Calculated results with some random noise added

The 1NN complex of the O monovacancy with a single O vacancy in monoclinic HfO2 was studied in approximate HSE06, where its binding energy (positive if they attract) (v_O(0) + v_O(0) → v_O–v_O(0)) equals -0.04 eV.
Interstitial C in diamond cubic Si (space group Fd-3m) was studied in approximate HSE06, where its transition level above valence band (0/-1) equals 1.26 eV.
F substituting for O adjacent to the Ti-on-Al substitution in alpha-Al2O3 (space group R-3c) was studied in approximate HSE06, where its neutral-state association energy equals 2.73 eV.
S_i [0] in SiC (space group F-43m) (3C) was studied in approximate HSE06 (remark: r2SCAN's barrier changed by +0.32 eV from the smaller supercell to the larger, so it may not be converged in the cell's size), where its hopping barrier for long-range diffusion (in all three dimensions) equals 1.31 eV.